A fitted model's guesses for possibly hypothetical materials

Compound, Space group, Case, Functional, Remark, Result
Pm-3m PrCd(100) on P63/mmc V2AlC(0001), -, -, ML-r²SCAN+rVV10, -, work function difference (film minus the substrate) -1.57 eV
non-crystalline 37.9Al2O3·49.7GeO2·12.4WO3, -, -, ML-r²SCAN+rVV10, a learned potential made the glass, mean cationic coordination number ⟨CN⟩ 4.58
In0.5Al0.125Ga0.375As0.125Sb0.875/In0.875Al0.125As0.125Sb0.875 on In0.5Al0.125Ga0.375As0.125Sb0.875(001), -, -, ML-HSE06+SOC, -, estimated energy gap of the first layer 0.344 eV
Ce8GeSe3Te3, "R-3m, #166", -, ML-r²SCAN+rVV10, -, imaginary part of the dielectric constant due to interband transitions at 3 eV 5.98
DyGeSc, "I4/mmm, #139", -, ML-r²SCAN, -, mean sound velocity vm 3.17 km s⁻¹
Ni6Rb2S, Fm-3m, -, ML-r²SCAN, -, "optical dielectric constant (real part, 633 nm) 1.1"
KO6P2Rb, "C2/c, #15", -, ML-r²SCAN, -, mass per unit volume 2.84 g/cm3
PbPoSn2Te2, "Pnma, #62", temperature: 300 K, ML-r²SCAN+rVV10, -, median vg (heat carriers) 1.101 km s⁻¹